Properties predicted by machine learning for possibly hypothetical materials (not simulated directly):

[ML-r2SCAN+rVV10 with HSE06 band edges] Sn (101)/monolayer PtS2 contact (remark: this method failed a lab check): Schottky barrier Φ_n = 0.78 eV
[ML-r2SCAN+rVV10 with HSE06 band edges] TiN (110)/monolayer α-In2Se3 (tetrahedral In down) contact (remark: this method failed a lab check): Schottky barrier Φ_n = 0.26 eV
[ML-r2SCAN+rVV10 with HSE06 band edges] Mg (10-10)/monolayer GaS contact (remark: this method failed a lab check): Schottky barrier Φ_n = 0.35 eV
[ML-r2SCAN+rVV10 with HSE06 band edges] Co (0001)/monolayer Bi2Te3 contact (remark: this method failed a lab check): Schottky barrier Φ_n = -0.82 eV
[ML-r2SCAN+rVV10 with HSE06 band edges] TiC (100)/monolayer WSi2N4 contact (remark: this method failed a lab check): Schottky barrier Φ_n = 1.39 eV
[ML-r2SCAN+rVV10 with HSE06 band edges] ZrC (100)/monolayer PdS2 contact (remark: this method failed a lab check): Schottky barrier Φ_n = 0.53 eV
[ML-r2SCAN+rVV10 with HSE06 band edges] Cu (111)/monolayer ZrSe2 contact (remark: this method failed a lab check): Schottky barrier Φ_n = 0.22 eV
[ML-r2SCAN+rVV10 with HSE06 band edges] monolayer h-BN on Y(0001) (remark: this method failed a lab check): Schottky barrier Φ_n = 1.44 eV
[ML-r2SCAN+rVV10 with HSE06 band edges] Pd (100)/monolayer SnO contact (remark: this method failed a lab check): Schottky barrier Φ_n = 2.08 eV
[ML-r2SCAN+rVV10 with HSE06 band edges] Rh (111)/monolayer MoSSe (S side down) contact (remark: this method failed a lab check): Schottky barrier Φ_n = 0.74 eV
[ML-r2SCAN+rVV10 with HSE06 band edges] monolayer HfS2 on HfN(100) (remark: this method failed a lab check): Schottky barrier Φ_n = 0.22 eV
[ML-r2SCAN+rVV10 with HSE06 band edges] NbN (100)/monolayer InSe contact (remark: this method failed a lab check): Schottky barrier Φ_n = 0.27 eV
[ML-r2SCAN+rVV10 with HSE06 band edges] monolayer GaSe on Td-WTe2 (remark: this method failed a lab check): Schottky barrier Φ_n = 1.26 eV
[ML-r2SCAN+rVV10 with HSE06 band edges] HfSiS/monolayer HfS2 contact (remark: this method failed a lab check): Schottky barrier Φ_n = 0.25 eV
[ML-r2SCAN+rVV10 with HSE06 band edges] Ti (0001)/monolayer PdS2 contact (remark: this method failed a lab check): Schottky barrier Φ_n = 1.38 eV
[ML-r2SCAN+rVV10 with HSE06 band edges] RhTe2/monolayer SnSe contact (remark: this method failed a lab check): Schottky barrier Φ_n = 1.31 eV
[ML-r2SCAN+rVV10 with HSE06 band edges] Sb (01-12)/monolayer PdS2 contact (remark: this method failed a lab check): Schottky barrier Φ_n = 0.48 eV
[ML-r2SCAN+rVV10 with HSE06 band edges] Ti3C2Cl2/monolayer GaSe contact (remark: this method failed a lab check): Schottky barrier Φ_n = 1.24 eV
[ML-r2SCAN+rVV10 with HSE06 band edges] monolayer h-BN on Ag(100) (remark: this method failed a lab check): Schottky barrier Φ_n = 2.47 eV
[ML-r2SCAN+rVV10 with HSE06 band edges] TiS2/monolayer SnO contact (remark: this method failed a lab check): Schottky barrier Φ_n = 3.22 eV
[ML-r2SCAN+rVV10 with HSE06 band edges] In (101)/monolayer h-BN contact (remark: this method failed a lab check): Schottky barrier Φ_n = 2.52 eV
[ML-r2SCAN+rVV10 with HSE06 band edges] Tl (0001)/monolayer PbI2 contact (remark: this method failed a lab check): Schottky barrier Φ_n = -0.43 eV
[ML-r2SCAN+rVV10 with HSE06 band edges] ZrSiTe/monolayer ZrNCl contact (remark: this method failed a lab check): Schottky barrier Φ_n = 0.34 eV
[ML-r2SCAN+rVV10 with HSE06 band edges] VTe2/monolayer HfSe2 contact (remark: this method failed a lab check): Schottky barrier Φ_n = 0.27 eV
[ML-r2SCAN+rVV10 with HSE06 band edges] Nb (110)/monolayer GaSe contact (remark: this method failed a lab check): Schottky barrier Φ_n = 1.47 eV
[ML-r2SCAN+rVV10 with HSE06 band edges] Fe (100)/monolayer WSSe (S side down) contact (remark: this method failed a lab check): Schottky barrier Φ_n = 0.44 eV
[ML-r2SCAN+rVV10 with HSE06 band edges] monolayer HfSe2 on NbC(100) (remark: this method failed a lab check): Schottky barrier Φ_n = 0.19 eV
[ML-r2SCAN+rVV10 with HSE06 band edges] monolayer ZrS3 on Rh(111) (remark: this method failed a lab check): Schottky barrier Φ_n = 0.34 eV
[ML-r2SCAN+rVV10 with HSE06 band edges] ZrSiSe/monolayer Sb2Te3 contact (remark: this method failed a lab check): Schottky barrier Φ_n = 0.33 eV
[ML-r2SCAN+rVV10 with HSE06 band edges] Al (110)/monolayer WSSe (S side down) contact (remark: this method failed a lab check): Schottky barrier Φ_n = 0.31 eV
[ML-r2SCAN+rVV10 with HSE06 band edges] ZrSiSe/monolayer ZrNCl contact (remark: this method failed a lab check): Schottky barrier Φ_n = 0.37 eV
[ML-r2SCAN+rVV10 with HSE06 band edges] Mg (0001)/monolayer MoSSe (Se side down) contact (remark: this method failed a lab check): Schottky barrier Φ_n = 0.59 eV